Estimates, from a fitted model

For each compound: ML-estimated enthalpy of formation ΔH_f [eV/atom]; ML-estimated thermal conductivity [W/(cm K)]
GdZn0.2Co0.8O2.968 = -2.62, 0.035
Ca5As3 = -1.24, 0.021
Ba2SeO = -2.61, 0.022
Ba6Sn5O16 = -2.60, 0.060
As0.95CuH4O5.5P0.05 = -1.15, 0.027
I2O7 = -0.14, 0.056
Sc5Ge3 = -0.96, 0.036
Ca3In2SO9 = -2.53, 0.023
In2GaCo3Ge2 = -0.16, 0.22
TbBrO = -3.27, 0.031
CdHgO3 = -0.59, 0.023
Cu3AuSe2 = -0.16, 0.0065
CdLa4 = -0.15, 0.10
TbSe3 (space group P63/mmc) = -1.33, 0.11
K4SrCl2O2 = -2.09, 0.014
NaP2 = -0.40, 0.020
Mn2OsO4 = -1.64, 0.040
Ta0.184Nb0.736As = -0.70, 0.08
CsBr3 = -1.11, 0.0039
K6Hf2TeBr18 = -1.60, 0.0042
Sn0.9B0.1O2 = -2.01, 0.24
AuP = -0.08, 0.048
Sc2SnS2I2Cl2 = -1.63, 0.011
NaIn3SnP4 = -0.33, 0.029
Cs2AgYBr6 = -1.90, 0.0036
LiBe = 0.03, 0.71
LaBrSe (space group Pmmn) = -2.30, 0.012
CeIn = -0.58, 0.064
Gd(TeAg)3 = -0.64, 0.0044
Sr5Ni = -0.03, 0.053
Se0.03Li1.97C2 = -0.16, 0.064
FI = -0.87, 0.012